Estimated by a model fitted to DFT

Q: What does ML-estimated HSE06 hybrid DFT give for Sc on B's site next to a vacancy of B in BN (F-43m)?
A: The pairing energy ((Sc<sub>B</sub>–v<sub>B</sub>)′ formed from Sc<sub>B</sub><sup>×</sup> + v<sub>B</sub>′, isolated defects minus complex) is 1.61 eV.

Q: What does surrogate HSE06 hybrid DFT give for the complex formed by a substitutional carbon atom and a substitutional antimony atom in diamond-cubic Ge (Fd-3m, No. 227) (remark: shallow levels aren't counted)?
A: The (1-/0) thermodynamic transition level above the valence band edge is 0.67 eV.

Q: What does ML-estimated HSE06 hybrid DFT give for the complex formed by arsenic substituting for nitrogen and zirconium substituting for gallium in wurtzite GaN?
A: The pairing energy ((As<sub>N</sub>–Zr<sub>Ga</sub>)<sup>••</sup> formed from As<sub>N</sub><sup>•</sup> + Zr<sub>Ga</sub><sup>•</sup>, isolated defects minus complex) is -0.52 eV.

Q: What does surrogate HSE06 hybrid DFT give for the complex formed by carbon substituting for aluminum and the nitrogen self-interstitial in wurtzite AlN?
A: The pairing energy ((C<sub>Al</sub>–N<sub>i</sub>)<sup>×</sup> formed from C<sub>Al</sub><sup>•</sup> + N<sub>i</sub>′, isolated defects minus complex) is 3.46 eV.

Task: estimate the ML-estimated HSE06 hybrid DFT result for C on O's site next to Cl on O's site in bixbyite In2O3 (Ia-3) (remark: shallow levels aren't counted).
Answer: (3+/5+) thermodynamic transition level below the conduction band edge 0.72 eV

Task: estimate the ML-HSE06 hybrid DFT result for the complex formed by sodium in an interstitial position and the oxygen self-interstitial in monoclinic Ga<sub>2</sub>O<sub>3</sub> (remark: shallow levels aren't counted).
Answer: (1+/2+) thermodynamic transition level above the valence band edge 0.99 eV

Task: estimate the surrogate HSE06 hybrid DFT result for the complex formed by tantalum substituting for gallium and a zinc antisite on the gallium site in InGaZnO<sub>4</sub> (P2/m, No. 10) (ordered alloy phase).
Answer: pairing energy (neutral pair from neutral constituents, isolated defects minus complex) 3.26 eV

Task: estimate the ML-estimated r2SCAN meta-GGA result for Ta migration by the vacancy mechanism in SiC (P63mc) (4H, on C's site, paired with a vacancy of C, charge -1).
Answer: migration barrier 4.6 eV

Task: estimate the ML-estimated HSE06 hybrid DFT result for B on Hf's site next to Y on Hf's site in monoclinic HfO2 (P21/c).
Answer: pairing energy (Fermi level at the host's own trapped hole's level, isolated defects minus complex) 1.15 eV

Task: estimate the surrogate HSE06 hybrid DFT result for Al<sub>i</sub> diffusion in ZrO<sub>2</sub> (P2<sub>1</sub>/c, No. 14) (monoclinic, 3+ charge state).
Answer: migration barrier 2.25 eV

Q: What does estimated HSE06 hybrid DFT give for the complex formed by a substitutional sulfur atom and chromium in an interstitial position in diamond cubic Si (Fd-3m, No. 227)?
A: The pairing energy ((S<sub>Si</sub>–Cr<sub>i</sub>)<sup>•</sup> formed from S<sub>Si</sub><sup>×</sup> + Cr<sub>i</sub><sup>•</sup>, isolated defects minus complex) is 1.23 eV.

Task: estimate the ML-predicted HSE06 hybrid DFT result for Zr migration by the vacancy mechanism in BeO (P63mc) (wurtzite, on Be's site, paired with a vacancy of Be, charge -2).
Answer: migration barrier 2.47 eV

Task: estimate the ML-predicted HSE06 hybrid DFT result for Cl on O's site next to interstitial Be in α-Al2O3 (R-3c) (remark: shallow levels aren't counted).
Answer: (1-/1+) thermodynamic transition level above the valence band edge 7.61 eV

Q: What does surrogate r2SCAN meta-GGA give for In migration by the interstitial mechanism in Si2N2O (Cmc21) (orthorhombic, charge +3)?
A: The migration barrier is 0.99 eV.

Q: What does surrogate HSE06 hybrid DFT give for Te<sub>i</sub> diffusion in MgO (Fm-3m, No. 225) (rock-salt, 2+ charge state)?
A: The migration barrier is 1.53 eV.

Q: What does estimated HSE06 hybrid DFT give for the complex formed by lanthanum substituting for silicon and sodium substituting for silicon in β-Si<sub>3</sub>N<sub>4</sub> (remark: shallow levels aren't counted)?
A: The (1+/2+) thermodynamic transition level above the valence band edge is 0.01 eV.

Q: What does ML-predicted HSE06 hybrid DFT give for Re on Zr's site next to Ti on Hf's site in HfZrO4 (Pc) (an ordered alloy) (remark: shallow levels aren't counted)?
A: The (4-/3-) thermodynamic transition level below the conduction band edge is 0.23 eV.

Q: What does estimated HSE06 hybrid DFT give for the complex formed by indium substituting for zinc and fluorine in an interstitial position in wurtzite ZnO (remark: shallow levels aren't counted)?
A: The (0/1+) thermodynamic transition level above the valence band edge is 0.02 eV.

Task: estimate the ML-predicted HSE06 hybrid DFT result for the complex formed by tungsten substituting for titanium and a missing titanium atom in anatase TiO<sub>2</sub>.
Answer: pairing energy (neutral pair from neutral constituents, isolated defects minus complex) 3.51 eV

Task: estimate the ML-HSE06 hybrid DFT result for the complex formed by carbon substituting for oxygen and antimony substituting for silicon in low quartz (SiO<sub>2</sub>) (remark: shallow levels aren't counted).
Answer: (3-/1-) thermodynamic transition level above the valence band edge 7.11 eV

Q: What does ML-predicted HSE06 hybrid DFT give for the complex formed by beryllium substituting for strontium and molybdenum substituting for strontium in tetragonal SrTiO<sub>3</sub>?
A: The pairing energy ((Be<sub>Sr</sub>–Mo<sub>Sr</sub>)<sup>•</sup> formed from Be<sub>Sr</sub><sup>×</sup> + Mo<sub>Sr</sub><sup>•</sup>, isolated defects minus complex) is 0.18 eV.

Q: What does ML-predicted HSE06 hybrid DFT give for the complex formed by a substitutional oxygen atom and a substitutional vanadium atom in diamond (C)?
A: The pairing energy (neutral pair from neutral constituents, isolated defects minus complex) is 4.06 eV.

Task: estimate the estimated HSE06 hybrid DFT result for the complex formed by manganese substituting for aluminum and silicon substituting for aluminum in rhombohedral LaAlO<sub>3</sub> (remark: shallow levels aren't counted).
Answer: (1-/0) thermodynamic transition level above the valence band edge 4.68 eV

Q: What does estimated HSE06 hybrid DFT give for the complex formed by chlorine substituting for oxygen and nitrogen substituting for oxygen in alpha-SnO (P4/nmm, No. 129)?
A: The pairing energy ((Cl<sub>O</sub>–N<sub>O</sub>)<sup>×</sup> formed from Cl<sub>O</sub><sup>•</sup> + N<sub>O</sub>′, isolated defects minus complex) is 0.35 eV.